Source of all values: a machine-learned model estimating the named method's output, not calculations or measurements. Some random noise has been added.

Next is a film of Sb(0001) on Ta2O5(100) (B-type pentoxide structure) with 11.2 atoms of H per square nanometre at the interface (remark: not checked against measurements), where ML-predicted r2SCAN puts the work of separation (relaxed separated slabs minus the joined interface, per unit area, with the impurity on its preferred side) at 0.00 J/m2.
For a system consisting of NaTaO3(010) (orthorhombic perovskite structure) covered first with 12.3 atoms/nm² of F and then with Cu(111) (remark: this method failed a lab check: a work of adhesion's change between two substrates), the ML-predicted r2SCAN+rVV10 relaxed film-substrate work of separation is 0.9 J/m².
[ML-predicted r2SCAN] The relaxed work of separation (cost per unit area of detaching the film, with the impurity on the more favourable face) for an overlayer of Al3Sc(111) on C54-type TiSi2(111) with S impurities at 1.2e15 cm⁻² at the buried interface (remark: not checked against measurements) is 1.4 J/m2.
The ML-predicted r2SCAN relaxed separation work for a layer of NiAl(110) on a substrate of rock salt-type VC(001) with O at a dose of 9.1e14 cm^-2 sandwiched between them (remark: not checked against measurements) is 0.15 J/m².
When a layer of Sn(100) on a substrate of wolframite-type ZnWO4(010) with 3.3e14 atoms/cm² of S sandwiched between them (remark: this method failed a lab check: a work of adhesion's change between two substrates) is treated with ML-predicted r2SCAN+rVV10, the interfacial work of separation (both surfaces relaxed, impurity retained by the one that binds it more strongly) is about 0.6 J/m2.
The predicted film-substrate work of separation (including relaxation, with the impurity remaining on the surface where it is more stable) for Zn(0001) on W2C(101) (ζ-Fe2N structure) with an amount of S equivalent to 0.21 ML trapped beneath the film (remark: not checked against measurements), using ML-predicted r2SCAN, is about 0.87 J/m2.
Property: relaxed separation work (lower of the values for leaving the impurity on the film or on the substrate); system: the Rh(001)/ZnGa2O4(001) (spinel structure) boundary decorated with N impurities at 2.9e14 cm⁻² (remark: not checked against measurements); ML-predicted r2SCAN value: 0.55 J/m2.
For the K(110)-on-rock salt-type TiN(110) interface carrying B at 2.33 monolayer coverage (remark: this method has passed no lab check, and failed one on pairs that react), we find the ML-predicted r2SCAN+rVV10 relaxed interfacial work of separation to be 1.7 J/m2.
Within the ML-predicted r2SCAN+rVV10 approximation, the work of separation (relaxed separated slabs minus the joined interface, per unit area, with the impurity on its preferred side) for an overlayer of Zn(0001) on corundum-type Al2O3(0001) with Zr at an areal density of 12.8 nm^-2 at the buried interface (remark: this method failed a lab check: a work of adhesion's change between two substrates) takes the value 2.9 J/m2.
The ML-predicted r2SCAN result for the relaxed separation work of the interface between Sn(100) and ζ-Fe2N-type W2C(111) containing S impurities at 7.1e14 cm⁻² (remark: not checked against measurements) is about 0.53 J/m².
